Machine-learning estimates, not calculations

Q: What does ML-estimated HSE06 give for an iodine atom occupying an oxygen site paired with an Y_Hf substitution in HfO2 (Pca21) (remark: shallow levels aren't counted)?
A: The transition level above valence band (+2/0) is 1.22 eV.